crystal & functional & remark & E-modulus [GPa] \\
\hline
Ga$_{0.3}$Ge$_{0.28}$As$_{0.21}$Se$_{0.21}$ glass & ML-r2SCAN+rVV10 & a learned potential made the glass & 61 \\
amorphous Si79Ti12Al9 oxide & ML-r2SCAN+rVV10 & a learned potential made the glass & 66 \\